Li2Nb5Si4B (Pmm2) | ML-r²SCAN | C11: 326 GPa
orthorhombic Rh5Sn2Y (Immm) | ML-r²SCAN | C11: 208 GPa
rhombohedral Ra3Se8V2 (R-3m) | ML-r2SCAN+rVV10 | C11: 57 GPa
trigonal Hf3NbZn8 (P3m1) | ML-r²SCAN | C11: 235 GPa
tetragonal NaO4Os (I4_1/a) | ML-r²SCAN | C11: 65 GPa
tetragonal CuGe2In (I4/mmm) | ML-r²SCAN | C11: 106 GPa
hexagonal Fe2HS3Ti (P-6m2) | ML-r²SCAN | C11: 135 GPa
cubic Bi3Ga4Sb (P-43m) | ML-r2SCAN+rVV10 | C11: 73 GPa
orthorhombic Ir2PtSn (Ama2) | ML-r²SCAN | C11: 414 GPa
orthorhombic NiTe3 (Pnma) | ML-r²SCAN | C11: 78 GPa
orthorhombic C4H8CuNO2S (P2_12_12_1) | ML-r2SCAN+rVV10 | C11: 34 GPa
tetragonal BGe3Mn4Sc3Y (P4/mmm) | ML-r²SCAN | C11: 181 GPa